About these data: all values are estimated by a machine-learned model of the named method and are neither calculated nor measured. Some random noise has been added.

With the ML-HSE functional, the binding energy (neutral pair from neutral constituents, > 0 is attractive) for substitutional Y on the Ga site adjacent to substitutional Si on the O site in beta-gallium sesquioxide works out to -1.3 eV.
For reference, the ML-HSE defect binding energy (pair and separate parts all uncharged, positive means bound) for the molybdenum adatom adjacent to an adsorbed ruthenium atom in MoS2 monolayer is 2.6 eV.
If you need the Eb for neutral defects (energy released on pairing) for Cr_Hf–C_i in ferroelectric orthorhombic hafnium dioxide, ML-HSE gives 3.1 eV.
The binding energy (positive if they attract) (between neutral defects) that ML-HSE assigns to the Ca-vacancy pair (Ca_N–v_Si) in Si2N2O (Cmc2_1) is 7.80 eV.
For the Ru(i)–Cu(Zn) complex in ZnO, the ML-HSE association energy (neutral defects, isolated defects minus complex) is 3.2 eV.
When a Mg–N defect pair (Mg_Sn–N_O) in α-SnO is treated with ML-HSE, the Eb (energy released on pairing) for neutral defects is 0.46 eV.
Checked the ML-HSE binding energy (positive if they attract) (between neutral defects) for the V_C-Y_C associate in diamond (C) and got 8.8 eV.
Result for P on Ti's site next to interstitial C in anatase TiO2 (I41/amd), ML-HSE level, binding energy of the complex for neutral pair from neutral constituents (isolated defects minus complex): 3.1 eV.
System: a H–Co defect pair (H_N–Coᵢ) in boron nitride (F-43m); functional: ML-HSE; binding energy (positive if they attract) (between neutral defects): about 7.1 eV.
ML-HSE | the La<sub>N</sub>–Cr<sub>Si</sub> complex in sinoite (Si<sub>2</sub>N<sub>2</sub>O) | binding energy (positive if they attract) (between neutral defects) | 2.9 eV
The binding energy (positive if bound) for neutral defects for Cr at the B position paired with Br at the N position (Cr_{B}–Br_{N}) in h-BN (No. 194), according to ML-HSE, is 4.51 eV.
For the binding energy of the complex for neutral pair from neutral constituents (positive if bound) for the Ta-Co pair (Ta$_{\mathrm{Ga}}$–Co$_{\mathrm{Ga}}$) in monoclinic Ga$_{2}$O$_{3}$, the ML-HSE value is 0.45 eV.
With ML-HSE, the binding energy (positive if they attract) (between neutral defects) for a nearest-neighbor Br_{O}–Cr_{i} pair in C-type Sc2O3 is -0.9 eV.
The ML-HSE data give the binding energy (positive if they attract) (between neutral defects) for a Bi–Ge defect pair (Bi_O–Ge_Si) in quartz (silica) (P3_221) as about 0.33 eV.
This section concerns a complex of a substitutional Re impurity at the Zr site and a substitutional Zn impurity at the Zr site in baddeleyite (ZrO2), whose pair binding energy for neutral pair from neutral constituents (> 0 is attractive) in ML-HSE is 1.9 eV.
The E_bind for neutral defects (> 0 is attractive) obtained with ML-HSE for Mn on In's site next to interstitial Ti in zinc-blende InP (F-43m) is 1.90 eV.
